Predictions of a model fitted to DFT (not first-principles results)

Crystal & Theory & Remark & Result \\
\hline
P42/mnm SnO2(110) on Pnma LaYO3(001) & ML-r2SCAN+rVV10 with HSE06 band edges & - & barrier height for holes going from SnO2 to LaYO3 -0.5 eV \\
KLuS2(0001)/RbCl(100) stack & ML-r2SCAN+rVV10 with HSE06 band edges & - & barrier height for holes going from KLuS2 to RbCl 3.4 eV \\
Ag4SiO4(110)/BaAl2O4(0001) stack & ML-r2SCAN+rVV10 with HSE06 band edges & - & barrier height for holes going from Ag4SiO4 to BaAl2O4 1.5 eV \\
Cs2PtC2(11-20)/SiB3(100) stack, coincidence cell 2 & ML-r2SCAN+rVV10 with HSE06 band edges & - & barrier height for holes going from Cs2PtC2 to SiB3 0.5 eV \\
InN(10-10)/PbTe(100) stack & ML-r2SCAN+rVV10 with HSE06 band edges & - & barrier height for holes going from InN to PbTe -1.1 eV \\
R-3m Ca2Pt3O8(0001) on P63/mmc Na3As(0001), fit 2 & ML-r2SCAN+rVV10 with HSE06 band edges & - & barrier height for holes going from Ca2Pt3O8 to Na3As -1.5 eV \\
SiO2(101) (P43212)/Bi12GeO20(100) stack, coincidence cell 2 & ML-r2SCAN+rVV10 with HSE06 band edges & - & barrier height for holes going from SiO2 to Bi12GeO20 -1.9 eV \\
MgAl2O4(100)/SrTiO3(100) stack, coincidence cell 2 & ML-r2SCAN+rVV10 with HSE06 band edges & - & barrier height for holes going from MgAl2O4 to SrTiO3 -1.4 eV \\
LaInO3(100)/HfS2(0001) stack & ML-r2SCAN+rVV10 with HSE06 band edges & - & barrier height for holes going from LaInO3 to HfS2 -0.2 eV \\
t-ZrO2(001)/Mg2Sn(110) stack, coincidence cell 4 & ML-r2SCAN+rVV10 with HSE06 band edges & - & barrier height for holes going from ZrO2 to Mg2Sn -5.0 eV \\
Pm-3m CsBr(110) on Pnma Sr3SiO(100) & ML-r2SCAN+rVV10 with HSE06 band edges & - & barrier height for holes going from CsBr to Sr3SiO -4.9 eV \\
SnSe(010) (Cmcm)/CuInS2(110) stack, coincidence cell 2 & ML-r2SCAN+rVV10 with HSE06 band edges & - & barrier height for holes going from SnSe to CuInS2 0.6 eV \\
CsN3(100)/Ba2SnO4(001) stack & ML-r2SCAN+rVV10 with HSE06 band edges & - & barrier height for holes going from CsN3 to Ba2SnO4 -0.9 eV \\
P-3m1 CaMg2As2(0001) on Pmc21 InGaN2(100) [wurtzite (11-20)], fit 3 & ML-r2SCAN+rVV10 with HSE06 band edges & - & barrier height for holes going from CaMg2As2 to InGaN2 0.6 eV \\
PdF4(100)/PtS(112) stack & ML-r2SCAN+rVV10 with HSE06 band edges & - & barrier height for holes going from PdF4 to PtS -1.4 eV \\
Fm-3m Li2S(110) on P63/mmc MoSe2(0001), fit 2 & ML-r2SCAN+rVV10 with HSE06 band edges & - & barrier height for holes going from Li2S to MoSe2 -0.7 eV \\
cubic SrZrO3(100)/MoO3(100) stack & ML-r2SCAN+rVV10 with HSE06 band edges & - & barrier height for holes going from SrZrO3 to MoO3 2.2 eV \\
Pna21 ZnSiN2(010) on P4/mmm TlAlF4(001) & ML-r2SCAN+rVV10 with HSE06 band edges & - & barrier height for holes going from ZnSiN2 to TlAlF4 0.5 eV \\
NdGaO3(110)/TaON(11-1) stack & ML-r2SCAN+rVV10 with HSE06 band edges & 4f levels left out & barrier height for holes going from NdGaO3 to TaON -1.4 eV \\
Fd-3m MgAl2O4(100) on Pmn21 Cu2MgSiSe4(010) & ML-r2SCAN+rVV10 with HSE06 band edges & - & barrier height for holes going from MgAl2O4 to Cu2MgSiSe4 -3.4 eV \\
PtAs2(100)/CaCd2P2(10-11) stack & ML-r2SCAN+rVV10 with HSE06 band edges & - & barrier height for holes going from PtAs2 to CaCd2P2 0.0 eV \\
ZnSb(100)/Si(110) stack, coincidence cell 2 & ML-r2SCAN+rVV10 with HSE06 band edges & - & barrier height for holes going from ZnSb to Si 0.3 eV \\
In2Ge2O7(110)/Cs2HgO2(101) stack, coincidence cell 2 & ML-r2SCAN+rVV10 with HSE06 band edges & - & barrier height for holes going from In2Ge2O7 to Cs2HgO2 -2.2 eV \\
CdO(100)/Ge4As2Te7(0001) stack & ML-r2SCAN+rVV10 with HSE06 band edges & - & barrier height for holes going from CdO to Ge4As2Te7 -1.0 eV \\
P-4m2 AlInAs2(100) [zincblende (110)] on Fm-3m K2S(110) & ML-r2SCAN+rVV10 with HSE06 band edges & - & barrier height for holes going from AlInAs2 to K2S 2.0 eV \\
ε-GaSe(0001)/MgGeP2(110) stack & ML-r2SCAN+rVV10 with HSE06 band edges & - & barrier height for holes going from GaSe to MgGeP2 0.2 eV \\
Ag2BaGeS4(110)/Dy2O3(110) stack & ML-r2SCAN+rVV10 with HSE06 band edges & 4f levels left out & barrier height for holes going from Ag2BaGeS4 to Dy2O3 2.4 eV \\
CaZn2As2(0001)/ZnGeAs2(110) stack, coincidence cell 2 & ML-r2SCAN+rVV10 with HSE06 band edges & - & barrier height for holes going from CaZn2As2 to ZnGeAs2 0.2 eV \\
F-43m ZnSe(110) on Cmc21 Ag2GeS3(010) & ML-r2SCAN+rVV10 with HSE06 band edges & - & barrier height for holes going from ZnSe to Ag2GeS3 -0.2 eV \\
R-3m NaLuS2(10-14) on Pm-3m BaSnO3(100) & ML-r2SCAN+rVV10 with HSE06 band edges & - & barrier height for holes going from NaLuS2 to BaSnO3 2.0 eV \\
Sb2S3(100)/Ag2BaGeS4(001) stack & ML-r2SCAN+rVV10 with HSE06 band edges & - & barrier height for holes going from Sb2S3 to Ag2BaGeS4 -0.7 eV \\
MnF2(100)/hexagonal CdSe(10-10) stack & ML-r2SCAN+rVV10 with HSE06 band edges & - & barrier height for holes going from MnF2 to CdSe -1.0 eV \\